Surrogate-model predictions

## zinc-blende GaAs, Hf occupying one Ga site adjacent to a single N atom replacing As
ML-predicted HSE06 results
binding energy for Hf_Ga(+1) + N_As(0) + e⁻ → Hf_Ga–N_As(0): 0.42 eV

## GaSb (space group F-43m), Ga-site Sn with an adjacent Ga vacancy in charge state +2, zinc-blende
surrogate r2SCAN results
migration barrier: 1.88 eV

## α-Al2O3, Re on Al's site next to Sn on Al's site
surrogate HSE06 results
remark: shallow levels aren't counted
transition level for -2/-3 relative to the VBM: 7.63 eV

## tetragonal SrTiO3, nearest-neighbor pair of an In_Sr substitution and Ga substituting for Sr
surrogate HSE06 results
fixed-charge binding energy (q = -1): 0.07 eV

## 4H-SiC (space group P63mc), Si on C's site next to vanadium (V, which isn't a vacancy) on C's site
ML-HSE06 hybrid DFT results
Eb for neutral defects (energy cost of separating the pair): 0.22 eV

## rutile TiO2 (space group P42/mnm), Ca on Ti's site next to Mo on Ti's site
ML-predicted HSE06 results
pair binding energy (Ca_Ti(0) + Mo_Ti(+2) → Ca_Ti–Mo_Ti(+2)): 0.16 eV

## Nb (space group Im-3m), Ru_Nb with a neighbouring V_Nb, bcc
ML-r2SCAN results
migration energy: 1.57 eV

## bulk 2H-MoS2, 0 state of W(i)
ML-r2SCAN results
migration barrier: 1.42 eV

## m-ZrO2, Cl-on-O substitution paired with the Nb-on-Zr substitution at nearest-neighbour distance
ML-predicted HSE06 results
remark: shallow levels aren't counted
distance of the +4/+2 level below the conduction band: 4.82 eV

## α-quartz SiO2 (space group P3221), 1NN complex of the As_Si substitutional defect with one Fe atom in an interstitial position
estimated HSE06 results
complex binding energy, As_Si(+1) + Fe_i(0) → As_Si–Fe_i(+1): 1.64 eV

## β-Si3N4, Se_N-Ti_Si complex
estimated HSE06 results
remark: shallow levels aren't counted
transition level for 0/-1 relative to the VBM: 4.46 eV

## polar orthorhombic HfO2, O-site Te with an adjacent O vacancy with charge 0
ML-predicted r2SCAN results
energy barrier for diffusion (excluding formation): 3.05 eV

## fluorite CaF2, As interstitial with charge -1
surrogate r2SCAN results
hopping barrier for long-range diffusion: 0.72 eV

## wurtzite GaN, interstitial W atoms carrying total charge 0
ML-predicted r2SCAN results
energy barrier for diffusion (excluding formation): 1.43 eV

## cubic Y2O3 (space group Ia-3), Al_Y-K_i pair
ML-predicted HSE06 results
remark: shallow levels aren't counted
thermodynamic +1/0 level above the valence band: 5.05 eV

## wurtzite AlN, nearest-neighbour pair of Fe occupying one Al site and Mn occupying one Al site
estimated HSE06 results
binding energy at E_F = the conduction band's bottom: -0.37 eV

## La2O3, Li on La moving with a neighbouring V_La with charge -5, hexagonal
estimated r2SCAN results
migration barrier: 1.16 eV

## diamond-cubic Ge, first-neighbour pair formed by N at an interstitial site and substitutional Bi on the Ge site
estimated HSE06 results
Fermi-level-dependent binding energy at mid-gap: 0.58 eV

## BeO (space group P63mc), vacancy-mediated Te diffusion, wurtzite, on O's site, paired with a vacancy of O, charge 0
ML-estimated r2SCAN results
energy barrier for diffusion (excluding formation): 5.13 eV

## crystalline InGaZnO4, with Ga and Zn ordered in rows, W_In substitution next to a W_In substitution
surrogate HSE06 results
binding energy with the Fermi level at the valence band's top: -1.84 eV

## zinc-blende CdTe (space group F-43m), nearest-neighbor pair of scandium in place of one cadmium atom and bromine in place of one tellurium atom
ML-estimated HSE06 results
remark: shallow levels aren't counted
(+2/0) level measured from the valence band maximum: 1.38 eV

## diamond, H replacing a C atom paired with a C_i interstitial
ML-predicted HSE06 results
remark: shallow levels aren't counted
transition level below conduction band (+1/0): 4.01 eV

## diamond cubic Si (space group Fd-3m), interstitial N beside a Fe atom at an interstitial site
ML-HSE06 results
remark: shallow levels aren't counted
thermodynamic +1/0 level above the valence band: 0.55 eV

## ZnSe, W_Zn–V_Zn pair in charge state -2, zinc-blende
ML-predicted r2SCAN results
long-range migration barrier: 1.79 eV

## 2H-WSe2 (space group P63/mmc), Lu_W substitution paired with a Mo_W substitution
ML-HSE06 results
defect-pair binding energy for Lu_W(0) + Mo_W(0) → Lu_W–Mo_W(0): 0.02 eV

## zinc-blende GaP, +2 state of diffusing Sn interstitials
ML-estimated r2SCAN results
migration barrier: 1.34 eV

## CuAu-type InGaAs2, Al on In's site next to a vacancy of In, an ordered alloy
ML-estimated HSE06 results
pair binding energy for a Fermi level at the valence band's top: 0.05 eV

## HfZrO4 (space group Pc), nearest-neighbour configuration of a single Al atom replacing Hf and the V_O defect, an ordered alloy
ML-HSE06 results
remark: shallow levels aren't counted
location of ε(0/-1) above the valence band edge: 4.37 eV

## zircon, ZrSiO4, complex of Ca at a Si site and a Mn atom at an interstitial site
surrogate HSE06 results
reaction energy gain for Ca_Si(-2) + Mn_i(+2) → Ca_Si–Mn_i(0): 2.32 eV

## wurtzite ZnO (space group P63mc), Fe on Zn's site next to a vacancy of O
ML-predicted HSE06 results
stabilization energy of the pair in Fe_Zn(0) + v_O(+2) → Fe_Zn–v_O(+2): 0.32 eV

## c-In2O3, Li_In substitutional defect as a nearest neighbour of the In vacancy
ML-estimated HSE06 results
binding energy (positive if they attract) (Li_In(-2) + v_In(0) → Li_In–v_In(-2)): 0.71 eV

## alpha-SnO, first-neighbour pair formed by I substituting for O and Al occupying one Sn site
ML-estimated HSE06 results
binding energy (positive if they attract) (Al_Sn(-1) + I_O(+1) → Al_Sn–I_O(0)): 0.72 eV